# Surrogate-model predictions for real and hypothetical materials (not simulated directly)

monolayer PbI2 on graphite was studied in ML-r2SCAN+rVV10 with HSE06 band edges (remark: this method failed a lab check), where its electron Schottky barrier equals 0.2 eV.

Within ML-r2SCAN+rVV10 with HSE06 band edges, monolayer titanium trisulfide on an aluminum(111) electrode (remark: this method failed a lab check) is found to have an electron Schottky barrier of 0.2 eV.

Within ML-r2SCAN+rVV10 with HSE06 band edges, monolayer antimony telluride on a molybdenum(110) electrode (remark: this method failed a lab check) is found to have an electron Schottky barrier of -0.3 eV.

monolayer MoSSe (Se side down) on an antimony(01-12) electrode was studied in ML-r2SCAN+rVV10 with HSE06 band edges (remark: this method failed a lab check), where its electron Schottky barrier equals 0.7 eV.

Within ML-r2SCAN+rVV10 with HSE06 band edges, monolayer MoSSe (S side down) on graphite (remark: this method failed a lab check) is found to have an electron Schottky barrier of 0.2 eV.

Within ML-r2SCAN+rVV10 with HSE06 band edges, monolayer α-In2Se3 (octahedral In down) on CoSi2(111) (remark: this method failed a lab check) is found to have an electron Schottky barrier of -0.4 eV.

monolayer zirconium disulfide on a molybdenum(111) electrode was studied in ML-r2SCAN+rVV10 with HSE06 band edges (remark: this method failed a lab check), where its electron Schottky barrier equals 0.5 eV.

Within ML-r2SCAN+rVV10 with HSE06 band edges, monolayer WSi<sub>2</sub>N<sub>4</sub> on a palladium(100) electrode (remark: this method failed a lab check) is found to have an electron Schottky barrier of 1.1 eV.

monolayer bismuth oxyiodide on an iridium(110) electrode was studied in ML-r2SCAN+rVV10 with HSE06 band edges (remark: this method failed a lab check), where its electron Schottky barrier equals -0.4 eV.

monolayer hafnium diselenide on a cobalt(0001) electrode was studied in ML-r2SCAN+rVV10 with HSE06 band edges (remark: this method failed a lab check), where its electron Schottky barrier equals 0.2 eV.

Within ML-r2SCAN+rVV10 with HSE06 band edges, monolayer germanium selenide on a HfSiS electrode (remark: this method failed a lab check) is found to have an electron Schottky barrier of 1.4 eV.

Within ML-r2SCAN+rVV10 with HSE06 band edges, monolayer h-BN on a tantalum carbide (100) electrode (remark: this method failed a lab check) is found to have an electron Schottky barrier of 2.0 eV.